Machine-learning estimates, not calculations

When Cu(001)/SrSnO$_{3}$(001) (orthorhombic perovskite structure) is calculated with ML-estimated r2SCAN+rVV10 (remark: this method failed a lab check: a work of adhesion's change between two substrates), the ideal work of separation (W$_{sep}$) is 1.6 J/m². We ran ML-estimated r2SCAN+rVV10 on Nb$_{2}$GaC(0001) on an Ir$_{3}$Si(101) substrate and found that its separation work is 6.3 J/m². We ran ML-estimated r2SCAN+rVV10 on PdTe(10$\bar{1}$1) on a ScSi(111) substrate and found that its separation work is 1.9 J/m². When TaMoN(001) on a CsF(100) substrate is calculated with ML-estimated r2SCAN+rVV10 (remark: this method failed a lab check: work of separation), the separation work is 0.9 J/m². When Mo$_{3}$Te$_{4}$(10$\bar{1}$1) on a ScB$_{12}$(110) substrate is calculated with ML-estimated r2SCAN+rVV10, the separation work is 1.4 J/m². When cubic SrZrO$_{3}$(110) on a KAgO(110) substrate is calculated with ML-estimated r2SCAN+rVV10, the separation work is 0.6 J/m². We ran ML-estimated r2SCAN+rVV10 on I4/mmm TiAl3(101) on P6/mmm YCu5(0001) and found that its separation work is 3.3 J/m². When Pm-3m VRh3(110) on Fm-3m NbN(100) is calculated with ML-estimated r2SCAN+rVV10, the separation work is 3 J/m².